Calculated results with some random noise added

approximate HSE06 gives Sr at a site normally held by Hf with the F_i defect as its nearest neighbour in monoclinic HfO2 (P21/c) (remark: Sr_Hf–F_i(0) can rearrange into a lower defect; the host may rearrange around Sr_Hf–F_i(0); Sr_Hf–F_i can rearrange into a lower defect; the host may rearrange around Sr_Hf(0); the host may rearrange around F_i(0); F_i can rearrange into a lower defect) a binding energy for all-neutral constituents of 2.09 eV.
approximate HSE06 gives substitutional Te on the Sb site and a vacancy left by a missing Ga atom side by side in zinc-blende GaSb (F-43m) a binding energy (positive if they attract) (between neutral defects) of 1.32 eV.
approximate HSE06 gives substitutional Al on the Si sublattice next to O on the C site in 3C-SiC a binding energy (attraction positive) for Al_Si(-1) + O_C(+2) → Al_Si–O_C(+1) of 2.38 eV.
approximate HSE06 gives Cl on the O site paired with Na on the Cu site in cuprite Cu2O (remark: Cl_O–Na_Cu(-1) has rearranged away from the named sites; the host may rearrange around Cl_O(-1)) a binding energy (attraction positive) for Cl_O(-1) + Na_Cu(0) → Cl_O–Na_Cu(-1) of 0.4 eV.
approximate HSE06 predicts that the nearest-neighbour pair of the V_O defect and B at a site normally held by Si in alpha-quartz SiO2 (P3221) has a binding energy (positive if they attract) (B_Si(-1) + v_O(+2) → B_Si–v_O(+1)) of 4.79 eV.
approximate HSE06 predicts that nitrogen on the oxygen site paired with a Ti_In substitution in bixbyite In2O3 has a charge-conserving binding energy for N_O(+2) + Ti_In(+1) → N_O–Ti_In(+3) of 0.21 eV.
approximate HSE06 gives B at a site normally held by Ga with the Si_As substitutional defect as its nearest neighbour in zinc-blende GaAs (remark: B_Ga–Si_As(-1) can rearrange into a lower defect) a binding energy associated with B_Ga(0) + Si_As(-1) → B_Ga–Si_As(-1) of 0.26 eV.
approximate HSE06 gives a complex of an As vacancy and a vacancy on the B site in cubic BAs (remark: v_As–v_B can rearrange into a lower defect; v_As(-1) can rearrange into a lower defect) a binding energy of the -3 complex of 1.88 eV.